ML-r2SCAN predicts that rhombohedral Au2Pt24Pd16In3Ca15 (space group No. 160) has an imaginary dielectric function ε2 (interband only) at 0.5 eV of 80. ML-r2SCAN predicts that tetragonal CaRh4IrIn2 intermetallic (space group No. 123) has an imaginary dielectric function ε2 (interband only) at 0.5 eV of 51. ML-r2SCAN gives tetragonal PtNi2Ir intermetallic (space group No. 119) an imaginary dielectric function ε2 (interband only) at 0.5 eV of 147. ML-r2SCAN predicts that orthorhombic CuBi2O5 (copper bismuth oxide) (space group No. 63) has an imaginary dielectric function ε2 (interband only) at 0.5 eV of 14. ML-r2SCAN gives orthorhombic Zr2TaIn intermetallic (space group No. 47) an imaginary dielectric function ε2 (interband only) at 0.5 eV of 50. ML-r2SCAN predicts that SrAlGa10Cu6 (space group P4/mmm) has an imaginary dielectric function ε2 (interband only) at 0.5 eV of 119. ML-r2SCAN gives orthorhombic Sr3RuZn intermetallic (space group No. 59) an imaginary dielectric function ε2 (interband only) at 0.5 eV of 41. ML-r2SCAN predicts that tetragonal YZnIn2Al intermetallic (space group No. 119) has an imaginary dielectric function ε2 (interband only) at 0.5 eV of 62. ML-r²SCAN+rVV10 gives monoclinic Ag3Te4 (silver telluride) (space group No. 12) an imaginary dielectric function ε2 (interband only) at 0.5 eV of 73. ML-r2SCAN gives tetragonal YCu6Ga6 intermetallic (space group No. 123) an imaginary dielectric function ε2 (interband only) at 0.5 eV of 75. ML-r2SCAN gives Bi4PdTe3 (space group R3m) an imaginary dielectric function ε2 (interband only) at 0.5 eV of 54. ML-r2SCAN gives tetragonal Zn5Ga2Ag2 intermetallic (space group No. 87) an imaginary dielectric function ε2 (interband only) at 0.5 eV of 130. ML-r2SCAN predicts that hexagonal YIr3Zn2 intermetallic (space group No. 191) has an imaginary dielectric function ε2 (interband only) at 0.5 eV of 93. ML-r2SCAN gives tetragonal Rh2Sn3Al15Ca4Sr9 (space group No. 139) an imaginary dielectric function ε2 (interband only) at 0.5 eV of 29. ML-r2SCAN predicts that monoclinic Mn5In5Ge2 (manganese indium germanide) (space group No. 12) has an imaginary dielectric function ε2 (interband only) at 0.5 eV of 91. ML-r2SCAN gives tetragonal SrYGa intermetallic (space group No. 129) an imaginary dielectric function ε2 (interband only) at 0.5 eV of 16.